Surrogate-model predictions

surrogate r²SCAN+rVV10 run on film of hexagonal ScTe(10-10) on rhombohedral Ti5Al2C3(0001) finished: work of separation per unit area = 1.7 J/m^2
surrogate r²SCAN+rVV10 run on film of cubic Ca(100) on orthorhombic BaCl2(001) (remark: this method failed a lab check: work of separation) finished: work of separation per unit area = 0.5 J/m^2
surrogate r²SCAN+rVV10 run on Fm-3m ThN(100) on P-3m1 Ta2C(0001) finished: work of separation per unit area = 2.5 J/m^2
surrogate r²SCAN+rVV10 run on P63/mmc Ti3SiC2(0001) on P4/nmm BaHBr(001) (remark: this method failed a lab check: work of separation) finished: work of separation per unit area = 0.9 J/m^2
surrogate r²SCAN+rVV10 run on B-terminated MoB2(0001)–Ru(0001) interface (remark: this method has passed no lab check, and failed one on pairs that react) finished: interface separation energy = 4.7 J/m^2
surrogate r²SCAN+rVV10 run on Pm-3m Cu3Au(110) on P6/mmm TaB2(10-12) finished: work of separation per unit area = 3.7 J/m^2
surrogate r²SCAN+rVV10 run on P6/mmm ScB2(11-20) on Fd-3m YPt2(100) finished: work of separation per unit area = 3.6 J/m^2
surrogate r²SCAN+rVV10 run on film of orthorhombic Ru2Si(010) on cubic YH2(110) finished: work of separation per unit area = 2.4 J/m^2